Crystal & Theory & Remark & Electron barrier [eV] \\
\hline
ScPt in contact with c-BN(001) & ML-r²SCAN with HSE06 band edges & this method failed a lab check & 3.32 \\
VPt on Ga2AsSb(110) & ML-r²SCAN with HSE06 band edges & this method failed a lab check & 0.16 \\
ScRh$_3$ in contact with 4H-SiC(000-1) & ML-r²SCAN with HSE06 band edges & this method failed a lab check & 1.10 \\
YSe on AlN(000-1) & ML-r²SCAN with HSE06 band edges & this method failed a lab check & 1.99 \\